Formula  Symmetry  Functional  Effective mass of electrons [m_0]
KCrFe2MoH3O10  P-1, no. 2  ML-r2SCAN+U  14.9
Rb5NbO4Cl2  Amm2, no. 38  ML-r2SCAN  0.57
Ba3Sr16Zn3Sb6O33  P2_1/c, no. 14  ML-r2SCAN  1.36
C6H3F3O2  P-42m  ML-r2SCAN+rVV10  3.9
Sr24Hf3SiO32  Pm-3m  ML-r2SCAN  0.51
sodium octafluorotantalate  C2/c, no. 15  ML-r2SCAN  21.9
monoclinic Li2V2(PO4)3  -  ML-r2SCAN+U  17.3
K2Al4O5(OH)4·H2O  P-1, no. 2  ML-r2SCAN  0.48